# Properties predicted by machine learning for real and hypothetical materials (not simulated directly)

With ML-r2SCAN, we obtain for the ZrO2/crystalline Nb3ZrC4 interface (remark: a learned potential made the glass; this method failed a lab check) a WF_eff of 4.02 eV.
With ML-r2SCAN, we obtain for Zr3Co on amorphous SiO2 (remark: a learned potential made the glass; this method failed a lab check) a WF_eff of 3.56 eV.
Calculations on the ZrO2/Au3Ta interface with ML-r2SCAN (remark: a learned potential made the glass; this method failed a lab check) yield a WF_eff of 4.43 eV.
Calculations on the ZrO2/crystalline Mo3V interface with ML-r2SCAN (remark: a learned potential made the glass; this method failed a lab check) yield a WF_eff of 3.91 eV.
With ML-r2SCAN, we obtain for the SiO2/HfTi interface (remark: a learned potential made the glass; this method failed a lab check) a WF_eff of 3.70 eV.
Calculations on the ZrO2/Ti3Tl interface, with 4.5 O/nm² at the interface with ML-r2SCAN (remark: a learned potential made the glass; this method failed a lab check) yield a WF_eff of 3.69 eV.
With ML-r2SCAN, we obtain for the HfSiO4/BeSi3 interface (remark: a learned potential made the glass; this method failed a lab check) a WF_eff of 3.97 eV.
Calculations on the HfO2/Ag3Al interface with ML-r2SCAN (remark: a learned potential made the glass; this method failed a lab check) yield a WF_eff of 3.76 eV.
With ML-r2SCAN, we obtain for the HfO2/TiTl interface, with 2 O/nm² at the interface (remark: a learned potential made the glass; this method failed a lab check) a WF_eff of 3.78 eV.
Calculations on the Al2O3/MnZr interface with ML-r2SCAN (remark: a learned potential made the glass; this method failed a lab check) yield a WF_eff of 3.60 eV.
With ML-r2SCAN, we obtain for the Al2O3/largely disordered AlMg interface (remark: a learned potential made the glass; this method failed a lab check) a WF_eff of 3.38 eV.
Calculations on the HfO2/BaCu interface with ML-r2SCAN (remark: a learned potential made the glass; this method failed a lab check) yield a WF_eff of 3.29 eV.
Calculations on the Al2O3/PbTa interface, with 4.5 O/nm² at the interface with ML-r2SCAN (remark: a learned potential made the glass; this method failed a lab check) yield a WF_eff of 4.52 eV.
With ML-r2SCAN, we obtain for the ZrO2/crystalline Cd3Zr interface (remark: a learned potential made the glass; this method failed a lab check) a WF_eff of 3.66 eV.
With ML-r2SCAN, we obtain for the Al2O3/crystalline Hf3V interface (remark: a learned potential made the glass; this method failed a lab check) a WF_eff of 3.58 eV.
With ML-r2SCAN, we obtain for the HfO2/largely disordered PtLa interface (remark: a learned potential made the glass; this method failed a lab check) a WF_eff of 3.42 eV.
Calculations on the Al2O3/crystalline IrW interface with ML-r2SCAN (remark: a learned potential made the glass; this method failed a lab check) yield a WF_eff of 4.83 eV.
With ML-r2SCAN, we obtain for W3La on amorphous Al2O3 with 7 O/nm² between them (remark: a learned potential made the glass; this method failed a lab check) a WF_eff of 3.33 eV.
Calculations on largely disordered TiNb on amorphous HfO2 with ML-r2SCAN (remark: a learned potential made the glass; this method failed a lab check) yield a WF_eff of 3.66 eV.
Calculations on the HfSiO4/largely disordered AuHf interface with ML-r2SCAN (remark: a learned potential made the glass; this method failed a lab check) yield a WF_eff of 3.95 eV.
Calculations on the Al2O3/crystalline MoTaN2 interface with ML-r2SCAN (remark: a learned potential made the glass; this method failed a lab check) yield a WF_eff of 4.86 eV.
Calculations on the SiO2/Ca3Ir interface with ML-r2SCAN (remark: a learned potential made the glass; this method failed a lab check) yield a WF_eff of 2.98 eV.
With ML-r2SCAN, we obtain for the ZrO2/Ir3Tc interface (remark: a learned potential made the glass; this method failed a lab check) a WF_eff of 4.68 eV.
With ML-r2SCAN, we obtain for the HfO2/CoCr interface (remark: a learned potential made the glass; this method failed a lab check) a WF_eff of 4.09 eV.
Calculations on the Al2O3/ZnW interface with ML-r2SCAN (remark: a learned potential made the glass; this method failed a lab check) yield a WF_eff of 3.93 eV.
With ML-r2SCAN, we obtain for the SiO2/Co3In interface (remark: a learned potential made the glass; this method failed a lab check) a WF_eff of 4.09 eV.
With ML-r2SCAN, we obtain for the Al2O3/crystalline Ti3AuC4 interface (remark: a learned potential made the glass; this method failed a lab check) a WF_eff of 4.35 eV.
With ML-r2SCAN, we obtain for the Al2O3/crystalline Ti3MoC4 interface (remark: a learned potential made the glass; this method failed a lab check) a WF_eff of 4.16 eV.
With ML-r2SCAN, we obtain for the HfO2/CrFe interface, with 4.5 O/nm² at the interface (remark: a learned potential made the glass; this method failed a lab check) a WF_eff of 4.45 eV.
Calculations on the Al2O3/crystalline WTi interface, with 4.5 O/nm² at the interface with ML-r2SCAN (remark: a learned potential made the glass; this method failed a lab check) yield a WF_eff of 4.17 eV.
With ML-r2SCAN, we obtain for Hf3Re on amorphous Al2O3 with 7 O/nm² between them (remark: a learned potential made the glass; this method failed a lab check) a WF_eff of 3.45 eV.
Calculations on the Al2O3/Mo3Al interface with ML-r2SCAN (remark: a learned potential made the glass; this method failed a lab check) yield a WF_eff of 3.88 eV.